1. C₁₄H₁₁Cl₃Se₂ (No. 2): ML-r2SCAN+rVV10 mean electron effective mass 3.8 electron masses
2. KLiPuSe₃ (No. 63): ML-r2SCAN+rVV10 mean electron effective mass 7.4 electron masses
3. YMnPaO₆ (No. 149): ML-r²SCAN mean electron effective mass 9.8 electron masses
4. Ba₅Bi₅O₁₃ (No. 5): ML-r²SCAN mean electron effective mass 0.82 electron masses
5. CuMnV₂O₇ (No. 5): ML-r2SCAN+U mean electron effective mass 4.2 electron masses
6. Ag2ScInS4 (I-4): ML-r²SCAN mean electron effective mass 0.43 electron masses
7. Rb₃As₅O₉ (No. 157): ML-r²SCAN mean electron effective mass 1.00 electron masses
8. Ra2TaMoO6 (Fm-3m): ML-r2SCAN+U mean electron effective mass 0.67 electron masses